Estimates, from a fitted model

# ML-estimated hardness [GPa]; ML-estimated formation enthalpy per atom [eV per atom]; ML-estimated melting temperature T_m [K]; ML-estimated thermal conductivity [W/(cm K)]; ML-estimated atomic volume [Å³]
Na2N29: 0.76, 0.39, 232, 0.0196, 14.78
Nb11O8: 10.6, -1.84, 2135, 0.222, 12.98
BaSiFe: 4.05, -0.36, 1245, 0.0325, 25.4
Sr2Be2As3: 4.55, -0.87, 1704, 0.0301, 21.5
Ti0.6V0.4C: 33.2, -0.81, 2893, 0.273, 9.88
Pr6Ni13Pb: 5.3, -0.36, 1308, 0.106, 16.77
Cmcm La2TaHoO7: 7.7, -3.70, 2468, 0.0109, 14.29
ScAs2: 5.8, -0.89, 1436, 0.124, 18.96